Neural-network predictions for possibly hypothetical materials.

crystal  space group  functional  estimated E_gap [eV]
Ca2PtZn3  Cm  ML-r2SCAN meta-GGA  0.00
Cu2PtZn3  P-3m1  ML-r2SCAN meta-GGA  0.00
AcCoMg2Se4  R3c  ML-r2SCAN meta-GGA  0.70
ZrTi3Pd2  #99  ML-r2SCAN meta-GGA  0.00
Sc8In2Ga  #71  ML-r2SCAN meta-GGA  0.00
Ca2LaN  #129  ML-r2SCAN meta-GGA  0.00
SrCu2Sn2Bi4  P1  ML-r2SCAN meta-GGA  0.00
ThVInN  P-3m1  ML-r2SCAN meta-GGA  0.00